Task: estimate the ML-HSE06 result for a (11-20)-oriented surface of rhombohedral Rb3H6TeO6Br3 in R-3c (from the bulk band edges).
Answer: IP 6.64 eV

Q: What does ML-r2SCAN give for a (1 2 0)-oriented surface of orthorhombic CuMg2BS4 in Pmn2_1 (from the bulk band edges)?
A: The IP is 5.36 eV.

Q: What does ML-r²SCAN+U give for a (1 1 2)-oriented surface of tetragonal La2Cu2O5 in P4_2/m (from the bulk band edges)?
A: The IP is 4.96 eV.

Q: What does ML-HSE06 give for a (0 1 -1)-oriented surface of triclinic CaSiO2 in P-1 (from the bulk band edges)?
A: The IP is 3.76 eV.

Q: What does ML-r2SCAN give for a (0 0 1)-oriented surface of tetragonal CsSnBi in P-4m2 (from the bulk band edges)?
A: The IP is 2.67 eV.

Q: What does ML-r²SCAN+rVV10 give for a (0 1 1)-oriented surface of orthorhombic BaZnSe2 in Pmc2_1 (from the bulk band edges)?
A: The IP is 4.81 eV.

Task: estimate the ML-r²SCAN+U+rVV10 result for a (3 1 -1)-oriented surface of monoclinic Li2MnBr5 in Cm (from the bulk band edges).
Answer: IP 6.99 eV

Task: estimate the ML-r2SCAN result for a (1 0 0)-oriented surface of monoclinic NiSb2O4 in C2 (from the bulk band edges).
Answer: IP 5.71 eV

Task: estimate the ML-r²SCAN+rVV10 result for a (4 1 1)-oriented surface of cubic Ho6Cu3Sb8Au3 in I-43d (from the bulk band edges) (remark: 4f levels left out).
Answer: IP 4.73 eV

Task: estimate the ML-HSE06 result for a (1 1 0)-oriented surface of tetragonal CdHgS2 in I-42d (from the bulk band edges).
Answer: IP 6.37 eV

Q: What does ML-HSE06 give for the (20-1) surface of Na2GeS3 in C2/m (from the bulk band edges)?
A: The IP is 5.76 eV.

Task: estimate the ML-r2SCAN result for the (10-1) surface of GdNb3O9 in P21/m (from the bulk band edges).
Answer: IP 6.83 eV

Q: What does ML-HSE06 give for a (1 0 0)-oriented surface of triclinic Rb2BiIrO6 in P-1 (from the bulk band edges)?
A: The IP is 4.79 eV.

Task: estimate the ML-r²SCAN+rVV10 result for a (0 1 0)-oriented surface of monoclinic Ba2CaIn2P4 in C2/m (from the bulk band edges).
Answer: IP 3.76 eV

Q: What does ML-r2SCAN give for a (10-10)-oriented surface of hexagonal NP in P6_3mc (from the bulk band edges)?
A: The IP is 5.67 eV.

Q: What does ML-r2SCAN give for a (0 1 0)-oriented surface of gunningite (ZnSO4·H2O) (from the bulk band edges)?
A: The IP is 8.44 eV.

Q: What does ML-HSE06 give for the (010) surface of NiFeO(PO4) in Pnma (from the bulk band edges)?
A: The IP is 7.77 eV.

Task: estimate the ML-HSE06 result for a (11-28)-oriented surface of hexagonal TlMg2OsO6 in P6_3/mmc (from the bulk band edges).
Answer: IP 6.72 eV

Task: estimate the ML-r²SCAN+rVV10 result for a (0 1 1)-oriented surface of orthorhombic K3AsSe4 in Pnma (from the bulk band edges).
Answer: IP 4.63 eV

Task: estimate the ML-r²SCAN+rVV10 result for a (2-1-14)-oriented surface of trigonal LiPbInCl6 in P-31c (from the bulk band edges).
Answer: IP 7.51 eV

Task: estimate the ML-HSE06 result for a (0 1 0)-oriented surface of monoclinic BaTi2F10 in C2/c (from the bulk band edges).
Answer: IP 10.78 eV

Task: estimate the ML-HSE06 result for a (0 1 0)-oriented surface of orthorhombic Rb2AuAs in Cmcm (from the bulk band edges).
Answer: IP 2.19 eV

Q: What does ML-HSE06 give for a (0 1 0)-oriented surface of orthorhombic SrCoOS in Cmcm (from the bulk band edges)?
A: The IP is 6.00 eV.

Task: estimate the ML-r²SCAN+rVV10 result for a (0 0 1)-oriented surface of tetragonal Cd2TeS in I-42d (from the bulk band edges).
Answer: IP 5.53 eV

Q: What does ML-r2SCAN give for a (1 1 1)-oriented surface of orthorhombic La2NI3 in Cmme (from the bulk band edges)?
A: The IP is 5.66 eV.

Task: estimate the ML-HSE06 result for a (1 1 0)-oriented surface of tetragonal MgCd2BeTe4 in I-4 (from the bulk band edges).
Answer: IP 5.88 eV

Task: estimate the ML-HSE06 result for a (1 1 2)-oriented surface of orthorhombic Ba11SiW4O25 in Pmm2 (from the bulk band edges).
Answer: IP 4.98 eV

Q: What does ML-HSE06 give for the (11-20) surface of BiTiO3 in R3c (from the bulk band edges)?
A: The IP is 5.02 eV.

Task: estimate the ML-r²SCAN+rVV10 result for a (2 0 -1)-oriented surface of monoclinic HgBrF5 in C2/c (from the bulk band edges).
Answer: IP 8.40 eV

Q: What does ML-r²SCAN+rVV10 give for the (001) surface of K2SiSe4 in C2/m (from the bulk band edges)?
A: The IP is 4.91 eV.

Task: estimate the ML-HSE06 result for a (1 0 1)-oriented surface of tetragonal scandium vanadate in I4_1/amd (from the bulk band edges).
Answer: IP 7.59 eV

Q: What does ML-HSE06 give for the (100) surface of Na2PdS2 in Immm (from the bulk band edges)?
A: The IP is 5.23 eV.